At the ML-DFT (r2SCAN) level, the Be/N-terminated diamond (111) metal-semiconductor junction shows an energy per unit interface area of 3.87 J m⁻².
According to ML-DFT (r2SCAN), amorphous SiO2/HfO2 with an oxide layer of 75% V and 25% Nb (remark: a learned potential made the glass; this method failed a lab check; the HfO2 is largely crystalline) has a ΔVt of -0.245 V.